* AlBi3MoO22V4Zn3 (space group P21/c, no. 14), at 300 kelvin: ML-r²SCAN off-diagonal contribution to lattice thermal conductivity in percent 40.5
* B2GeRaS6 (space group P1, no. 1): ML-r²SCAN mdh* 3.46 m_0
* Bi2Pd3S2 (space group I213, no. 199): ML-r2SCAN+rVV10 crystal binding energy relative to isolated atoms 3.88 eV per atom
* Ba2CaTe3 (space group P-3m1, no. 164): ML-r2SCAN + spin-orbit coupling α (VB spin splitting) 0.0000 eV Å
* BaCaZn2O2Te2 (space group P3m1): ML-r2SCAN shifted to the HSE06 gap RI at 589 nm 2.49
* Al3InPdPtSc3 (space group P-6, no. 174): ML-r²SCAN plasma frequency along the direction where it is lowest 1.90 eV
* AsLi6O6Rb (space group R-3m, no. 166): ML-r2SCAN shifted to the HSE06 gap index of refraction at 589 nm for light polarized perpendicular to the c-axis 1.74
* In6La2Li (space group P-3m1, no. 164): ML-r²SCAN smallest principal Drude plasma energy ħω_p 3.26 eV
* BaFSe (space group C2/m, no. 12): ML-r2SCAN + spin-orbit coupling energy separation of the spin-split valence bands 0.00 meV
* BaPV (space group P4/nmm, no. 129): ML-r²SCAN saturation magnetization 0.021 T
* IrNb3 (space group Fm-3m, no. 225): ML-r²SCAN ε2^inter(1.25 eV) 55.9
* Ac3Ge2Te2 (space group Fm-3m, no. 225): ML-r2SCAN+rVV10 12 component of the elastic stiffness tensor in Voigt notation 28 GPa
* amorphous 70.2In2O3·22.1Nb2O5·7.7HfO2: ML-r2SCAN+rVV10 (remark: a learned potential made the glass) average cation coordination number 5.75
* Ba5F2N4Ta (space group Amm2, no. 38): ML-r²SCAN Young's modulus (Y) 55 GPa
* Au2Ga5In5Se16 (space group P21/m, no. 11): ML-r²SCAN vibrational free energy at 50 K 24.0 meV atom⁻¹
* CuFeNY2 (space group Pm-3m, no. 221): ML-r²SCAN position of the lowest plasmon resonance 12.6 eV
* bismuth cobaltite (BiCoO3) (space group R3c, no. 161): ML-r²SCAN energy of zero-point lattice vibrations 59.5 meV atom⁻¹
* Zr4Ti2Cr2CdO16 (space group P42/mnm): ML-r²SCAN Fröhlich electron-phonon coupling parameter for holes 4.7
* Al5Co5NiPd (space group Cmmm, no. 65): ML-r²SCAN −Re(ε)/Im(ε) at a wavelength of 633 nm 0.07
* amorphous Fe50Si41Ca9 oxide: ML-r2SCAN with HSE06's shift (remark: a learned potential made the glass; this method failed a lab check) refractive index at a wavelength of 633 nm 1.771
* N4O8Sr6Zr4 (space group P-1, no. 2): ML-r2SCAN + spin-orbit coupling CB spin splitting 0.0 meV
* GaPSe3S (space group P1): ML-r2SCAN+rVV10 and r2SCAN electron polaron binding energy Ep 26 meV
* CuNi6Zn (space group P-6m2, no. 187): ML-r²SCAN ρλ along the most favorable axis 7.7 ×10⁻¹⁶ Ω m²
* Al8As4P2SiTe (space group P-4, no. 81), vacant P site (VP): ML-DD-RSH-CAM (remark: further charges may be stable) (−/0) defect level below the bottom of the conduction band 0.44 eV
* Al4Gd2O18W3 (space group Fmmm, no. 69): ML-DD-r2SCANH with spin-orbit coupling Eg^dir − Eg (DD-r2SCANH) 0.025 eV
* Y6Sb5Se (space group C2/m): ML-r²SCAN 44 component of the elastic stiffness tensor in Voigt notation 57.4 GPa
* BiGe2V6 (space group Immm, no. 71): ML-r²SCAN optical absorption per unit volume of a small spherical particle in water between 400 and 700 nm 10.9 μm²/μm³
* AsLa2PS6 (space group Fddd, no. 70): ML-r2SCAN + spin-orbit coupling energy separation of the spin-split valence bands 0.00 meV
* Mg5Al10Sn2Ge3As20 (space group P-42m): ML-r2SCANh net spin moment 0.000 Bohr magnetons per atom
* N48SSc16W15 (space group R3, no. 146): ML-r2SCAN shifted to the HSE06 gap birefringence (λ = 589 nm) 0.133
* CoInF4 (space group C2/c): ML-r²SCAN predicted minimum vertical gap between the valence and conduction bands 1.34 eV
* cesium calcium iodide (CsCaI3) (space group Pnma, no. 62): ML-r2SCAN+rVV10 vibrational free energy at 100 K 0.1 meV atom⁻¹